Approximate values: calculated results with some random noise added.

The table lists the approximate DFT-HSE06 binding energy (positive if they attract) (between neutral defects) for the C–Ga complex (CSi–GaSi) in low quartz (SiO<sub>2</sub>) as 1.34 eV.
Here the binding energy (positive if they attract) (between neutral defects) for the N–H complex (N<sub>O</sub>–H<sub>i</sub>) in HfSiO<sub>4</sub> (No. 141) is given by approximate DFT-HSE06 as about 6.04 eV.
Evaluating the binding energy (positive if they attract) (between neutral defects) for Ca on Hf's site next to interstitial Li in monoclinic HfO2 (P21/c) (remark: the host may rearrange around Ca_Hf(0)) with approximate DFT-HSE06 gives 4.2 eV.
Approximate DFT-HSE06 predicts the binding energy (positive if they attract) (between neutral defects) for the O–Si complex (ON–SiAl) in wurtzite AlN (No. 186) to be 1.8 eV.
For the Ga–Ga complex (GaGe–GaGe) in tetragonal GeO<sub>2</sub>, the binding energy (positive if they attract) (between neutral defects) at the approximate DFT-HSE06 level of theory is about 0.6 eV.
The approximate DFT-HSE06 prediction for the binding energy (positive if they attract) (between neutral defects) of B on Ga's site next to interstitial F in wurtzite GaN (P63mc) (remark: B_Ga–F_i can rearrange into a lower defect; F_i can rearrange into a lower defect) is 1.4 eV.
The table lists the approximate DFT-HSE06 binding energy (positive if they attract) (between neutral defects) for C on B's site next to a vacancy of N in BN (F-43m) (remark: C_B–v_N can rearrange into a lower defect; v_N can rearrange into a lower defect) as 3.72 eV.
When the vacancy–vacancy complex (VB–VN) in BN (No. 216) (remark: v_N can rearrange into a lower defect) is treated with approximate DFT-HSE06, the binding energy (positive if they attract) (between neutral defects) is 5.6 eV.
Within approximate DFT-HSE06, the binding energy (positive if they attract) (between neutral defects) for Zr on Y's site next to interstitial O in cubic Y2O3 (Ia-3) comes to about 3.1 eV.
Within approximate DFT-HSE06, the binding energy (positive if they attract) (between neutral defects) for Sn on Ga's site next to Te on As's site in zinc-blende GaAs (F-43m) comes to 0.3 eV.
The binding energy (positive if they attract) (between neutral defects) that approximate DFT-HSE06 assigns to the C–Li complex (CN–LiAl) in 2H-AlN (remark: C_N–Li_Al can rearrange into a lower defect) is about 1.2 eV.
If approximate DFT-HSE06 is used for the Al–Mg complex (AlSi–MgSi) in β-Si<sub>3</sub>N<sub>4</sub>, the resulting binding energy (positive if they attract) (between neutral defects) is about 0.4 eV.
Note that the approximate DFT-HSE06 binding energy (positive if they attract) (between neutral defects) for the F–O complex (F<sub>O</sub>–O<sub>i</sub>) in bixbyite Y<sub>2</sub>O<sub>3</sub> (remark: the host may rearrange around F_O–O_i(0)) is about 3.25 eV.
Estimated binding energy (positive if they attract) (between neutral defects) for the Sc–Ta complex (ScHf–TaHf) in m-HfO<sub>2</sub> (approximate DFT-HSE06): 3.7 eV.
System: the Mg–Mg complex (MgHf–MgHf) in HfO<sub>2</sub> (No. 29) (remark: the host may rearrange around Mg_Hf–Mg_Hf(0); the host may rearrange around Mg_Hf(0)); functional: approximate DFT-HSE06; binding energy (positive if they attract) (between neutral defects): 1.2 eV.
